| Compound | Symmetry | Case | Theory | Remark | Result |
|---|---|---|---|---|---|
| CaMoP2O7 | Imma | - | ML-DFT-r2SCAN | - | heat of formation with spin-orbit effects included -2.58 eV/atom |
| Ir<sub>2</sub>Nb<sub>2</sub>Sb<sub>3</sub> | I4/mmm, No. 139 | - | ML-DFT-r2SCAN | - | mass density 10.3 g/cc |
| AlAuPd<sub>6</sub> | C2/m, No. 12 | - | ML-DFT-r2SCAN | - | V/N 15.0 A^3/atom |
| AcGe<sub>4</sub>NiSr<sub>18</sub> | P4/nmm, No. 129 | - | ML-DFT-r2SCAN | - | lowest plasma frequency ω<sub>p</sub> 0.87 eV |
| O<sub>2</sub>SeSr | P4/mmm, No. 123 | - | ML-r²SCAN+rVV10 | - | mass density 4.90 g/cc |
| CsCe₃U₃VSO₂₀ | P-1, no. 2 | - | ML-DFT-r2SCAN | - | longitudinal elastic wave velocity (v<sub>l</sub>) 3.89 km/s |
| Ca<sub>3</sub>Cu<sub>2</sub>P<sub>4</sub>Zn<sub>2</sub> | P-3m1, No. 164 | Zn-site vacancy, in the growth that favours it most | ML-r²SCAN with HSE06 band edges | further charges may be stable | defect formation energy at the valence band maximum (q = -1) 0.48 eV |
| Y2OS2 | P21/c | - | ML-r²SCAN and HSE06 | - | total infrared intensity 3566 km/mol |
| rubidium lithium aluminum fluoride Rb₂LiAl₃F₁₂ | R3̄m, no. 166 | - | ML-r²SCAN with spin–orbit coupling | - | SOC-induced valence-band spin splitting 0.00 meV |
| OP<sub>2</sub>Sn<sub>2</sub> | Im-3, No. 204 | O-on-P antisite, in the growth that favours it most | ML-r²SCAN+rVV10 with HSE06 band edges | further charges may be stable | defect formation energy at the valence band maximum (q = 0) 2.04 eV |
| LaBi6SbO13 | C2/c | - | ML-DD-r²SCANH | - | bandgap difference (lowest direct − fundamental, DD-r2SCANH) 0.092 eV |
| Ca<sub>2</sub>P<sub>2</sub>Se<sub>6</sub> | P2<sub>1</sub>/c, No. 14 | at 300 K | ML-r²SCAN+rVV10 | - | percentage of the inverse lifetime of heat-carrying phonons due to four-phonon collisions 11.3 |
| CaCl<sub>10</sub>H<sub>8</sub>I<sub>13</sub>O<sub>2</sub>Zr | P6<sub>3</sub>/mmc, No. 194 | - | ML-DFT-r2SCAN | - | non-SOC r2SCAN band gap 0.65 eV |
| a-S-Si-Sn (28 at.% Si and 10 at.% Sn, balance S) | - | - | ML-r²SCAN+rVV10 | a learned potential made the glass | average nearest-neighbor bond length 2.260 Å |
| CdLi<sub>4</sub>O<sub>8</sub>Ti<sub>2</sub>Zn | Cc, No. 9 | - | ML-DFT-r2SCAN | - | effective longitudinal optical phonon frequency 76.3 meV |
| GaGeLi<sub>3</sub>S<sub>5</sub> | Pna2<sub>1</sub>, No. 33 | - | ML-DFT-r2SCAN | - | universal elastic anisotropy (A<sub>U</sub>) 0.174 |